Surrogate-model predictions

Task: estimate the estimated r2SCAN+rVV10 result for Sc(0001) on MoO$_2$(−101) (remark: this method has passed no lab check, and failed one on pairs that react).
Answer: separation work 3.96 J m-2

Task: estimate the estimated r2SCAN+rVV10 result for Im-3m Li(110) on P6322 BaAl2O4(10-10) (remark: this method failed a lab check: work of separation).
Answer: ideal work of separation (W$_{sep}$) 1.76 J m-2

Q: What does estimated r2SCAN+rVV10 give for a B2 VTc(100)/tetragonal MoO$_2$(001) junction?
A: The ideal work of separation (W$_{sep}$) is 3.86 J m-2.

Task: estimate the estimated r2SCAN+rVV10 result for a rhombohedral As(0001)/orthorhombic AuSn$_4$(001) junction.
Answer: ideal work of separation (W$_{sep}$) 0.53 J m-2

Q: What does estimated r2SCAN+rVV10 give for an orthorhombic IrSi(101)/tetragonal ZrAl$_3$(001) junction?
A: The ideal work of separation (W$_{sep}$) is 3.22 J m-2.

Task: estimate the estimated r2SCAN+rVV10 result for an orthorhombic LaInO$_3$(100)/orthorhombic BiInO$_3$(010) junction.
Answer: ideal work of separation (W$_{sep}$) 2.25 J m-2

Task: estimate the estimated r2SCAN+rVV10 result for a rhombohedral Ca$_2$PI(10-14)/cubic KCl(110) junction.
Answer: ideal work of separation (W$_{sep}$) 0.4 J m-2

Q: What does estimated r2SCAN+rVV10 give for a monoclinic Lu$_2$SiO$_5$(10-1)/cubic NaBr(110) junction?
A: The ideal work of separation (W$_{sep}$) is 0.55 J m-2.

Q: What does estimated r2SCAN+rVV10 give for a cubic Ca(110)/ferroelectric orthorhombic HfO$_2$(100) junction (remark: this method failed a lab check: work of separation)?
A: The ideal work of separation (W$_{sep}$) is 1.21 J m-2.

Q: What does estimated r2SCAN+rVV10 give for a cubic LaSe(100)/hexagonal Sm(0001) junction?
A: The ideal work of separation (W$_{sep}$) is 1.34 J m-2.

Q: What does estimated r2SCAN+rVV10 give for a hexagonal Pd$_2$Ge(10-10)/tetragonal TiAl$_3$(001) junction?
A: The ideal work of separation (W$_{sep}$) is 3.44 J m-2.

Q: What does estimated r2SCAN+rVV10 give for a tetragonal Mn$_2$Au(001)/hexagonal Pt$_2$Ge(10-11) junction?
A: The ideal work of separation (W$_{sep}$) is 3.67 J m-2.

Q: What does estimated r2SCAN+rVV10 give for Ta(110) on MoO$_3$(100) (remark: this method failed a lab check: a work of adhesion's change between two substrates)?
A: The separation work is 3.43 J m-2.

Task: estimate the estimated r2SCAN+rVV10 result for Ag(111) on MoN(0001) (remark: this method has passed no lab check, and failed one on pairs that react).
Answer: separation work 1.75 J m-2

Q: What does estimated r2SCAN+rVV10 give for a fcc Pb(111)/monoclinic Ni$_3$Sn$_4$(100) junction?
A: The ideal work of separation (W$_{sep}$) is 1.94 J m-2.

Task: estimate the estimated r2SCAN+rVV10 result for a monoclinic MoO$_2$(010)/trigonal SrMg$_2$N$_2$(0001) junction (remark: this method failed a lab check: work of separation).
Answer: ideal work of separation (W$_{sep}$) 1.47 J m-2

Task: estimate the estimated r2SCAN+rVV10 result for Pt3Sn(111) on ZrO2-ended BaZrO3(001) (cubic perovskite structure) (remark: this method failed a lab check: a work of adhesion's change between two substrates).
Answer: separation work 1.14 J m-2

Q: What does estimated r2SCAN+rVV10 give for Pm-3m Cu3Au(100) on F-43m SiGe(110) (remark: this method failed a lab check: work of separation)?
A: The ideal work of separation (W$_{sep}$) is 2.81 J m-2.

Task: estimate the estimated r2SCAN+rVV10 result for a hexagonal MoN(11-20)/cubic PrN(100) junction (remark: this method failed a lab check: work of separation).
Answer: ideal work of separation (W$_{sep}$) 2.33 J m-2

Q: What does estimated r2SCAN+rVV10 give for P41212 Ti5Si4(001) on Fm-3m VN(100)?
A: The ideal work of separation (W$_{sep}$) is 2.84 J m-2.

Q: What does estimated r2SCAN+rVV10 give for a fcc Rh(100)/tetragonal AgAlSe$_2$(110) junction (remark: this method failed a lab check: work of separation)?
A: The ideal work of separation (W$_{sep}$) is 2.55 J m-2.

Task: estimate the estimated r2SCAN+rVV10 result for Rh(001) on Nb$_2$C(0001) (remark: this method has passed no lab check, and failed one on pairs that react).
Answer: separation work 6.42 J m-2

Task: estimate the estimated r2SCAN+rVV10 result for P4/mmm TiAl(110) on P4/nmm NdSF(001) (remark: this method failed a lab check: work of separation).
Answer: ideal work of separation (W$_{sep}$) 1.87 J m-2

Task: estimate the estimated r2SCAN+rVV10 result for R-3m Bi(01-12) on Pnma Ca2Ge(100) (remark: this method failed a lab check: work of separation).
Answer: ideal work of separation (W$_{sep}$) 1.04 J m-2